Estimates for ideal, clean interfaces

crystal & functional & remark & interface separation energy [J/m²] \\
\hline
bcc Cr(100)/cubic GaSb(111)A stack & ML-predicted r2SCAN+rVV10 & this method failed a lab check: work of separation & 2.03 \\
TiO2(100) [P42/mnm]/trigonal La2O3(01-11) stack & ML-predicted r2SCAN+rVV10 & - & 1.18 \\
P6/mmm CoSn(0001) on Im-3m W(111) & ML-predicted r2SCAN+rVV10 & - & 4.85 \\
Pm-3m ScPt3(100) on R-3m CaCN2(01-12) & ML-predicted r2SCAN+rVV10 & this method failed a lab check: work of separation & 1.05 \\
C40 NbGe2(0001)/orthorhombic PtF4(100) stack & ML-predicted r2SCAN+rVV10 & this method failed a lab check: work of separation & 2.77 \\
orthorhombic CoGe2(111)/monoclinic Zn2V2O7(110) stack & ML-predicted r2SCAN+rVV10 & this method failed a lab check: work of separation & 0.79 \\
C49 ZrSi2(001)/monoclinic HgCdO2(11-1) stack & ML-predicted r2SCAN+rVV10 & this method failed a lab check: work of separation & 2.18 \\
rhombohedral KErS2(10-14)/tetragonal BaTiO3(110) stack & ML-predicted r2SCAN+rVV10 & - & 0.81 \\
orthorhombic La2TiO5(001)/tetragonal SrWO4(001) stack & ML-predicted r2SCAN+rVV10 & - & 1.16 \\
Cmc21 MoP2(111) on R-3m As(0001) & ML-predicted r2SCAN+rVV10 & - & 0.73 \\
orthorhombic SrZnO2(001)/columbite MgNb2O6(100) stack & ML-predicted r2SCAN+rVV10 & - & 1.66 \\
tetragonal FePd(001)/orthorhombic Pd7Se4(010) stack & ML-predicted r2SCAN+rVV10 & - & 3.19 \\